Crystal, Space group, Case, Method, Remark, Result
glassy yttrium scandium oxide (Y₀.₆₇Sc₀.₃₃O₁.₅), -, -, ML-r2SCAN+rVV10, a learned potential made the glass, formation energy E_f -3.77 eV/atom
K6Li3GaSb4, P63/mmc, C on Sb's site, ML-DD-RSH-CAM, further charges may be stable, trap level Et − Ev (0/+1) 0.80 eV